Values estimated by a neural network for materials that may not exist

β-Al0.75In0.25GaO3/β-Al0.5In0.25Ga1.25O3 on β-Ga2O3(010) was studied in an ML model of a dielectric-dependent hybrid + spin-orbit coupling (remark: this method failed a lab check), where its barrier height for holes going from β-Al0.75In0.25GaO3 to β-Al0.5In0.25Ga1.25O3 equals -0.1 eV.

SrSnO3/SrTiO3 on Y0.5Bi0.5Sc0.5Lu0.5O3(001) was studied in an ML model of a dielectric-dependent hybrid + spin-orbit coupling (remark: this method failed a lab check), where its barrier height for holes going from SrSnO3 to SrTiO3 equals -1.0 eV.

the interface of SrSnO3 with LaGaO3, pseudomorphic on CaSnO3(001) was studied in an ML model of a dielectric-dependent hybrid + spin-orbit coupling (remark: this method failed a lab check), where its barrier height for holes going from SrSnO3 to LaGaO3 equals -0.7 eV.

Ba0.5Pb0.5ZrO3/LaInO3 on Ba0.5Sr0.5TiO3(001) was studied in an ML model of a dielectric-dependent hybrid + spin-orbit coupling (remark: this method failed a lab check), where its barrier height for holes going from Ba0.5Pb0.5ZrO3 to LaInO3 equals 0.5 eV.

Within an ML model of a dielectric-dependent hybrid + spin-orbit coupling, the interface of β-AlIn0.5Ga0.5O3 with β-In0.25Ga1.75O3, pseudomorphic on β-Al0.75Ga1.25O3(010) (remark: this method failed a lab check) is found to have a barrier height for holes going from β-AlIn0.5Ga0.5O3 to β-In0.25Ga1.75O3 of 0.0 eV.

Within an ML model of a dielectric-dependent hybrid + spin-orbit coupling, the interface of β-Al1.25In0.25Ga0.5O3 with β-Al0.75In0.25GaO3, pseudomorphic on β-AlGaO3(−201) (remark: this method failed a lab check) is found to have a barrier height for holes going from β-Al1.25In0.25Ga0.5O3 to β-Al0.75In0.25GaO3 of -0.2 eV.

Within an ML model of a dielectric-dependent hybrid + spin-orbit coupling, the interface of β-ScGaO3 with β-Al1.25In0.5Ga0.25O3, pseudomorphic on β-Ga2O3(001) (remark: this method failed a lab check) is found to have a barrier height for holes going from β-ScGaO3 to β-Al1.25In0.5Ga0.25O3 of 0.1 eV.

Within an ML model of a dielectric-dependent hybrid + spin-orbit coupling, the interface of LaSc0.75In0.25O3 with Sr0.5Pb0.5HfO3, pseudomorphic on GdScO3(001) (remark: this method failed a lab check) is found to have a barrier height for holes going from LaSc0.75In0.25O3 to Sr0.5Pb0.5HfO3 of -0.7 eV.

Within an ML model of a dielectric-dependent hybrid + spin-orbit coupling, the interface of SrSnO3 with KTaO3, pseudomorphic on CaTiO3(001) (remark: this method failed a lab check) is found to have a barrier height for holes going from SrSnO3 to KTaO3 of -0.3 eV.

Within an ML model of a dielectric-dependent hybrid + spin-orbit coupling, the interface of La0.5Bi0.5Al0.75Sc0.25O3 with LaAlO3, pseudomorphic on Na0.5Ag0.5Ta0.5Nb0.5O3(001) (remark: this method failed a lab check) is found to have a barrier height for holes going from La0.5Bi0.5Al0.75Sc0.25O3 to LaAlO3 of 0.2 eV.

the interface of β-Al0.25In0.5Ga1.25O3 with β-Al1.5In0.5O3, pseudomorphic on β-AlIn0.25Ga0.75O3(−201) was studied in an ML model of a dielectric-dependent hybrid + spin-orbit coupling (remark: this method failed a lab check), where its barrier height for holes going from β-Al0.25In0.5Ga1.25O3 to β-Al1.5In0.5O3 equals 0.4 eV.

β-Al0.25In0.25Ga1.5O3/β-AlGaO3 on β-Al0.5Ga1.5O3(010) was studied in an ML model of a dielectric-dependent hybrid + spin-orbit coupling (remark: this method failed a lab check), where its barrier height for holes going from β-Al0.25In0.25Ga1.5O3 to β-AlGaO3 equals 0.0 eV.

the interface of β-Al0.25In0.25Ga1.5O3 with β-Al1.5In0.5O3, pseudomorphic on β-Al0.5In0.5GaO3(010) was studied in an ML model of a dielectric-dependent hybrid + spin-orbit coupling (remark: this method failed a lab check), where its barrier height for holes going from β-Al0.25In0.25Ga1.5O3 to β-Al1.5In0.5O3 equals 0.3 eV.

NaSbO3/CaSn0.5Ge0.5O3 on NdGaO3(001) was studied in an ML model of a dielectric-dependent hybrid + spin-orbit coupling (remark: this method failed a lab check), where its barrier height for holes going from NaSbO3 to CaSn0.5Ge0.5O3 equals -0.4 eV.

Within an ML model of a dielectric-dependent hybrid + spin-orbit coupling, β-Al0.5Ga1.5O3/β-AlIn0.5Ga0.5O3 on β-Al0.5In0.25Ga1.25O3(001) (remark: this method failed a lab check) is found to have a barrier height for holes going from β-Al0.5Ga1.5O3 to β-AlIn0.5Ga0.5O3 of 0.0 eV.

the interface of β-Al0.25In0.25Ga1.5O3 with β-Al1.5In0.25Ga0.25O3, pseudomorphic on β-Al0.5Ga1.5O3(001) was studied in an ML model of a dielectric-dependent hybrid + spin-orbit coupling (remark: this method failed a lab check), where its barrier height for holes going from β-Al0.25In0.25Ga1.5O3 to β-Al1.5In0.25Ga0.25O3 equals 0.3 eV.